* trigonal BaIrSbO6 (P312, trigonal): ML-DFT-r2SCAN electron effective mass 11.2 m0